Estimates, from a fitted model

ML-estimated highest phonon frequency [cm-1]:
Cr₃Bi₁₀O₂₄ 879
Hg₂K₃I₇ 185
Ce2SnTe5 163
Cs₂SiNiTe₄ 416
ZnCeCl₆ 330
Cs3Sb1.5As0.5Br9 226
Sr₂BaCl₂O₂ 403
C₂Br₂O₃ 2112
Pb₀.₈₇Sn₀.₁₃Te 40.1
Rb₂Cd₃Fe₁₆O₂₈ 734
Ti₀.₇Mn₆.₃O₁₂Sr (R-3) 689
Sn₂Fe₃Se₂ 267
BrAg(CN)2 2106
NiCdBr₄ 245
CdNa₄P₂ 338
Ru₂YbSi₂ 431
Ir₂In₂O₇ 694
RbTeI₃ 165
Bi₀.₉₉Sb₀.₀₁F₃ (Pnma) 475
CuY₃GeO₇ 778
Mn₂PHO₅ 2327
Sr2Sn0.95Pt0.05 146
Ni₈Nb₇ 319
BiCo3S3 400